formula	space group	case	method	remark	result
MoTe2	R3m	Sb on Te's site	ML-r2SCAN+rVV10 with HSE06 band edges	further charges may be stable	(0/-) charge transition level above the VBM 0.07 eV
C28H34N8O4Se2(001) slab	P-1, No. 2	-	ML-r2SCAN+rVV10	-	ionization potential 4.94 eV
BaCa2MgAg4	R-3m, No. 166	-	ML-r2SCAN meta-GGA	-	E_form -0.21 eV atom⁻¹
β-(AlxGa1−x)2O3 (x = 0.25)/β-Al0.75In0.5Ga0.75O3 interface, strained to β-Al0.75In0.25GaO3 (−201)	-	-	an ML model of a dielectric-dependent hybrid + spin-orbit coupling	this method failed a lab check	valence-band offset (β-Al0.5Ga1.5O3 minus β-Al0.75In0.5Ga0.75O3) -0.32 eV
amorphous SiO2/HfO2 with an oxide layer of 75% Ag and 25% Be	-	-	ML-r2SCAN meta-GGA	a learned potential made the glass; this method failed a lab check; the HfO2 is largely crystalline	ΔVth -0.816 V
TbNbBi(10-13) slab	P-6m2, No. 187	-	ML-RPBE	-	ΔE_N (RPBE) -2.25 eV
ScZrAu2Zn2	P-3m1, No. 164	-	ML-r2SCAN meta-GGA	-	room-temperature resistivity 38.4 micro-ohm cm
gold in copper at 800 K	-	-	ML-r2SCAN meta-GGA	-	segregation free energy at grain boundaries (ΔF_seg) -0.32 eV
amorphous Si0.856N0.144:H (10 at.% H, 2.211 g/cc)	-	-	ML-r2SCAN+rVV10	a learned potential made the glass	elastic modulus (E) 106 GPa
TbInSiSe8O20	Cm, No. 8	point defect V(O)×, O-rich	ML-r2SCAN meta-GGA	-	defect formation energy 1.89 eV
amorphous tin-silicon-selenium (46 at.% Sn, 22 at.% Si and 32 at.% Se)	-	-	ML-r2SCAN+rVV10	a learned potential made the glass	ΔE_form -0.07 eV atom⁻¹
SrSi2Sn2Se3S3	P1	-	ML-HSE06 hybrid DFT	-	predicted band gap 1.88 eV